Crystal & Theory & Remark & Barrier height for holes going from InAs to Hg0.0625Zn0.25Cd0.6875S0.0625Se0.9375 [eV] \\
\hline
InAs/Hg0.0625Zn0.25Cd0.6875S0.0625Se0.9375 heterojunction on a (110) InP substrate & ML-HSE06 with spin–orbit coupling & this method failed a lab check & 0.93 \\